Estimates, from a fitted model

Columns: ML-estimated lattice contribution to the thermal conductivity [W/(m K)]; ML-estimated volume per atom [Å³]; ML-estimated thermal conductivity κ [W/(m K)]; ML-estimated linear coefficient of thermal expansion [ppm/K]
Na0.8Fe0.9Ni0.1As 2.81 18.3 3.3 23
VSb6Pd 1.39 24 5.9 14
MgPAg 1.78 18.0 2.0 17
Ta3MnS6 6.9 18.1 5.1 11
Lu4Cu4SnB4S17 1.44 18.9 1.3 9
Ce0.8372Fe4Pr0.0728Sb11.97 1.44 22 1.9 13
K2.44Rb0.56Sb2Au3 0.52 30 0.72 35
Ni4Sb10.17Sn1.83 [Im-3] 2.73 23 18 13
Sr0.96Fe3.84Ba0.16Sb11.94 1.74 23 1.8 14
Ba2CeIn2 1.22 38 1.1 18
FeAs2Te 4.53 20 4.8 12
Cu0.01Bi2Te2.79Se0.21 0.77 33 1.0 16
Ba5Ga2Sb6 0.78 36 0.9 16
Cs2Ag4Bi4Se9 0.431 29 0.34 19
Nd2Sn7Rh12 2.80 17.6 11 11